Estimated by a model fitted to DFT

We ran ML-r²SCAN+rVV10 on I4/mcm CuAl2(101) on top of P6_3/mmc WB2(0001) and found that its ideal work of separation is 4.2 J/m^2.
We ran ML-r²SCAN+rVV10 on I4_1/a BaMoO4(001) on top of F-43m SiGe(110) and found that its ideal work of separation is 0.9 J/m^2.
We ran ML-r²SCAN+rVV10 on P4/mmm MnIr(101) on P-3m1 La2O3(0001) (remark: this method failed a lab check: work of separation) and found that its ideal work of separation is 1.46 J/m^2.
When Im-3m Ta(110) on top of I4/m Ti4O5(100) is calculated with ML-r²SCAN+rVV10, the ideal work of separation is 3.22 J/m^2.
We ran ML-r²SCAN+rVV10 on Cmcm NbB(111) on top of P6_3/mmc Tm(10-10) and found that its ideal work of separation is 3.5 J/m^2.
When P6/mmm ScB2(11-20) on top of Pm-3m Ni3Ge(100) is calculated with ML-r²SCAN+rVV10, the ideal work of separation is 5.43 J/m^2.
We ran ML-r²SCAN+rVV10 on P6_3/mmc Cd(10-11) on top of Pm-3m SrZrO3(110) (remark: this method failed a lab check: work of separation) and found that its ideal work of separation is 0.71 J/m^2.
When I4/mcm Ta2Si(211) on top of I4_1/amd WB(001) is calculated with ML-r²SCAN+rVV10, the ideal work of separation is 4.76 J/m^2.
When P4/mmm TiAl(001) on top of Fm-3m MgO(100) is calculated with ML-r²SCAN+rVV10 (remark: this method failed a lab check: work of separation), the ideal work of separation is 1.03 J/m^2.
We ran ML-r²SCAN+rVV10 on Fm-3m KI(100) on top of Pnnm RuP2(010) and found that its ideal work of separation is 0.41 J/m^2.
When P6_3/mmc Ta4AlC3(0001) on top of P-3m1 Mg3Nb6O11(0001) is calculated with ML-r²SCAN+rVV10 (remark: this method failed a lab check: work of separation), the ideal work of separation is 1.6 J/m^2.
When P4_2/mnm ZnF2(101) on top of P4_2/mnm MgF2(101) is calculated with ML-r²SCAN+rVV10, the ideal work of separation is 1.78 J/m^2.
When I-42d AgAlS2(101) on top of I-42d CdGeAs2(100) is calculated with ML-r²SCAN+rVV10, the ideal work of separation is 0.81 J/m^2.
We ran ML-r²SCAN+rVV10 on Pnma Cr3C2(001) on top of P-3m1 Cs2PtC2(10-10) (remark: this method failed a lab check: work of separation) and found that its ideal work of separation is 0.85 J/m^2.
When I4/mcm W5Si3(101) on top of C2/c Ta2O5(100) is calculated with ML-r²SCAN+rVV10 (remark: this method failed a lab check: work of separation), the ideal work of separation is 1.85 J/m^2.
When P6_3/mmc SrCuAs(10-10) on top of Pbcn Rh2S3(100) is calculated with ML-r²SCAN+rVV10, the ideal work of separation is 1.39 J/m^2.
When Cmcm BaPdS2(110) on R-3m RbLaO2(0001) is calculated with ML-r²SCAN+rVV10, the ideal work of separation is 0.41 J/m^2.
We ran ML-r²SCAN+rVV10 on Pm-3m FeNi3(100) on P-4m2 Ga2AsP(001) [zincblende (100)] (remark: this method failed a lab check: work of separation) and found that its ideal work of separation is 3.29 J/m^2.
When P6_3/mmc Nb2GaC(0001) on top of P-42_1c Pd4S(001) is calculated with ML-r²SCAN+rVV10, the ideal work of separation is 4.78 J/m^2.
When P4_2/mnm MgF2(110) on top of I4/mmm K2MgH4(001) is calculated with ML-r²SCAN+rVV10, the ideal work of separation is 0.4 J/m^2.
When F-43m AlP(111)A on top of P-3m1 Ag2BaS2(0001) is calculated with ML-r²SCAN+rVV10, the ideal work of separation is 1.03 J/m^2.
We ran ML-r²SCAN+rVV10 on Pmmn RuB2(100) on top of Pnma CuSbS2(001) (remark: this method failed a lab check: work of separation) and found that its ideal work of separation is 1.4 J/m^2.
We ran ML-r²SCAN+rVV10 on Fm-3m Ni(111) on top of I4/mmm In(001) and found that its ideal work of separation is 2.47 J/m^2.
We ran ML-r²SCAN+rVV10 on P4/mmm CoPt(101) on top of Fd-3m YIr2(111) and found that its ideal work of separation is 3.7 J/m^2.